Values estimated by a neural network for materials that may not exist (not simulated directly).

formula & method & remark & result \\
\hline
non-crystalline Te$_{54}$Se$_{38}$Sb$_8$ & ML-HSE & a learned potential made the glass & predicted E$_{gap}$ (excl. tail states) 1.26 eV \\
amorphous La47Si38Al15 oxide & ML-HSE & a learned potential made the glass & predicted E$_g$ (with band tails) 5.63 eV \\
non-crystalline Ge$_{42}$S$_{38}$Sb$_{20}$ & ML-r²SCAN+D3 & a learned potential made the glass & predicted E$_{gap}$ (excl. tail states) 1.26 eV \\
non-crystalline S$_{65}$Sb$_{23}$As$_{12}$ & ML-r²SCAN+D3 & a learned potential made the glass & predicted E$_{gap}$ (excl. tail states) 1.74 eV \\